Q: What does ML-r²SCAN give for ordered Cr2Ga0.5Al0.5 (Cmmm)?
A: The predicted bandgap is 0.00 eV.

Task: estimate the ML-r²SCAN result for Cs3ZnH5 (I4/mcm).
Answer: valence-band hole effective mass 0.87 m_e

Task: estimate the ML-r²SCAN result for amorphous Ge28In8Se20Te44 (remark: a learned potential made the glass).
Answer: total dielectric constant (electronic + ionic) 21.6

Task: estimate the ML-r²SCAN result for the Si28C3N (110) surface (I-43m).
Answer: specific surface energy 1.37 J m⁻²